TbMg [Pm-3m], (111) surface by ML-RPBE => RPBE-calculated adsorption energy E_ads for OH -2.25 eV
crystalline Pt3Hf on amorphous HfO2 with 7 O/nm² between them by ML-r2SCAN (remark: a learned potential made the glass) => unrelaxed W_sep 3.98 J m⁻²
crystalline Ti₃ZrC₄/ZrO₂ gate stack, with 4.5 interfacial O atoms per nm² by ML-r2SCAN (remark: a learned potential made the glass) => unrelaxed W_sep 4.27 J m⁻²
RbTbZnSe₃ [Cmcm] by ML-HSE06 (remark: 4f levels left out) => predicted bandgap 3.03 eV
ordered Al₂Se₀.₅S₂.₅ (001) surface [C2/m], from the bulk band edges by ML-HSE06 => valence band maximum below the vacuum level 7.01 eV
MgAuF₆ [P1̄] by ML-r2SCAN => E_f -2.06 eV atom⁻¹
Y₁₅TaSi₁₆ (101) surface [Cmm2] by ML-r2SCAN => electron work function 3.63 eV
cubic CaS(100)/rhombohedral GaBO₃(101̄4) by ML-r2SCAN+rVV10 with HSE06 band edges => VBO (film relative to the substrate) 3.09 eV